At the ML-r2SCAN+rVV10 and r2SCAN level, Cu1 P1 S3 Tl1 [P21/c, no. 14] shows a mean LO phonon frequency ω_LO of 13.6 meV. At the ML-r2SCAN+rVV10 level, BaMgZr2Ni3P [Cm] shows a ρ_calc of 5.98 g cm⁻³.